Learned estimates of DFT results for materials that may not exist

With ML-r²SCAN+rVV10 with HSE06 band edges, we obtain for ScPdSb(100) grown on AlNbO4(001) a VBM of ScPdSb relative to AlNbO4 of 4.82 eV.

With ML-r2SCAN meta-GGA, we obtain for Sc2Ba3P4 (No. 52) (300 K) a κ_L (isotopically pure) of 1.61 W/m·K.

Calculations on interstitial Mg in ZnBeTe2 (P-4m2) with an ML model of the study of a defect (r²SCAN, against HSE06's band edges) (remark: further charges may be stable) yield a defect formation energy E_f (E_F at midgap, most favorable chemical potentials) of 3.00 eV.

Calculations on Os on a ZrO2 substrate with ML-r2SCAN meta-GGA (remark: a learned potential made the glass; this method failed a lab check) yield an effective workfunction Φ_eff of 4.48 eV.